Surrogate-model predictions

cubic BaZrO₃(110) with an orthorhombic BaPbO₃(001) overlayer by ML-predicted r²SCAN+rVV10 -> work of separation 2.94 J/m²